compound  space group  theory  electrical resistivity at 300 K [μΩ cm]
iridium platinum boride (IrPt2B2)  C2/m  ML-r2SCAN meta-GGA  13